Predictions of a model fitted to DFT for possibly hypothetical materials.

[ML-PBEsol] HfTi₂W (No. 216), (110) facet: WF = 4.31 eV
[an ML model of the study of a defect (r²SCAN+rVV10, against HSE06's band edges, with one trapped carrier's self-interaction removed)] AgMg₂GaTe₄ (No. 121), point defect Al(Mg) (remark: further charges may be stable): defect formation energy at mid-gap under the most favorable growth conditions = 0.33 eV
[an ML model of the study of a defect (r²SCAN, against HSE06's band edges)] TaON (tantalum oxynitride) (No. 14), point defect Hᵢ (remark: further charges may be stable): defect formation energy at mid-gap under the most favorable growth conditions = 0.73 eV
[ML-HSE06+SOC] Al0.1875Ga0.8125Sb/In0.0625Ga0.9375Sb on InP(001) (remark: this method failed a lab check): electron barrier from the first layer into the second layer = -0.09 eV